Values estimated by a neural network (not simulated directly):

Calculations on AcYTl2S4 (space group P21/c, #14) with ML-r2SCAN yield a r2SCAN-calculated ε_inf of 6.35.
Calculations on In0.1875Al0.625Ga0.1875Sb/CdSe on GaSb(001) with ML-HSE06+SOC (remark: this method failed a lab check) yield a valence-band edge of In0.1875Al0.625Ga0.1875Sb above that of CdSe of 1.31 eV.
With ML-r2SCAN, we obtain for a neutral B vacancy in Zr3Co5B2 (space group P4/mbm) (B-rich) a ΔEf of 2.02 eV.
Calculations on AgPd4Sr (space group F-43m, #216) with ML-r2SCAN yield a compression modulus of 112 GPa.